Surrogate-model predictions

[ML-predicted r2SCAN+rVV10] tetragonal Bi₂OS₂(001)/orthorhombic indium monosulfide (100) stack: work of separation = 0.25 J/m²
[ML-predicted r2SCAN+rVV10] α-Ga(100)/rhombohedral antimony(0001) stack: work of separation = 0.61 J/m²
[ML-predicted r2SCAN+rVV10] orthorhombic Zr₃AlN(001)/tetragonal AlInP₂(112) [zincblende (110)] stack (remark: this method failed a lab check: work of separation): work of separation = 2.1 J/m²
[ML-predicted r2SCAN+rVV10] P63/mmc Mo2GaC(0001) on I-42d CuAlS2(101) (remark: this method failed a lab check: work of separation): work of separation = 2.45 J/m²